At the ML-r2SCAN, against HSE06's band edges level, a H_i center in thortveitite-type In2Si2O7 shows a defect's deepest level, from the nearer band edge of 0.6 eV.

At the ML-r2SCAN+rVV10, against HSE06's band edges level, P on Cr's site in MgCrO4 (space group I-4) shows a defect's deepest level, from the nearer band edge of 1.8 eV.

According to ML-r2SCAN, against HSE06's band edges, a Li_Be center in tetragonal BeSnP2 (space group I-42d, No. 122) has a defect's deepest level, from the nearer band edge of 0.19 eV.

According to ML-r2SCAN+rVV10, against HSE06's band edges, Sn on Se's site in InSe (space group P63/mmc) has a defect's deepest level, from the nearer band edge of 0.5 eV.

At the ML-r2SCAN, against HSE06's band edges level, a Cu_Mg center in hexagonal Mg8ZnN6 (space group P63/mcm, No. 193) shows a defect's deepest level, from the nearer band edge of 0.8 eV.

According to ML-r2SCAN, against HSE06's band edges, an Au_i center in rhombohedral BeGa2O4 (space group R-3, No. 148) has a defect's deepest level, from the nearer band edge of 1.3 eV.

At the ML-r2SCAN, against HSE06's band edges level, a F_i center in rhombohedral ZnSiO3 (space group R-3, No. 148) shows a defect's deepest level, from the nearer band edge of 2.4 eV.

According to ML-r2SCAN+rVV10, against HSE06's band edges, a Li_Sn center in orthorhombic MgSn2S3 (space group Pnma, No. 62) has a defect's deepest level, from the nearer band edge of 0.22 eV.

At the ML-r2SCAN, against HSE06's band edges level, a H_i center in rhombohedral CaYTaGeO7 (space group R-3, No. 148) shows a defect's deepest level, from the nearer band edge of 1.6 eV.

According to ML-r2SCAN+rVV10, against HSE06's band edges, a F_i center in cubic Mg3CdTe4 (space group P-43m, No. 215) has a defect's deepest level, from the nearer band edge of 0.6 eV.

At the ML-r2SCAN+rVV10, against HSE06's band edges level, interstitial Ni in Ag2MgGeTe3S (space group Cm) shows a defect's deepest level, from the nearer band edge of 0.28 eV.

According to ML-r2SCAN+rVV10, against HSE06's band edges, a H_i center in orthorhombic Dy3S2Cl5 (space group Pnma, No. 62) (remark: 4f levels left out) has a defect's deepest level, from the nearer band edge of 1.7 eV.

At the ML-r2SCAN, against HSE06's band edges level, a Sb_V center in monoclinic Zn2V2O7 (space group C2/c, No. 15) shows a defect's deepest level, from the nearer band edge of 1.0 eV.

At the ML-r2SCAN, against HSE06's band edges level, a Pd_Cu center in tetragonal DyCuOSe (space group P4/nmm, No. 129) (remark: 4f levels left out) shows a defect's deepest level, from the nearer band edge of 0.9 eV.

At the ML-r2SCAN+rVV10, against HSE06's band edges level, a Fe_Sn center in monoclinic Mg2Sn2AsP3 (space group C2, No. 5) shows a defect's deepest level, from the nearer band edge of 0.6 eV.

At the ML-r2SCAN+rVV10, against HSE06's band edges level, a Ga_Ge center in triclinic Cu2Zn2Ge3I12 (space group P-1, No. 2) shows a defect's deepest level, from the nearer band edge of 1.1 eV.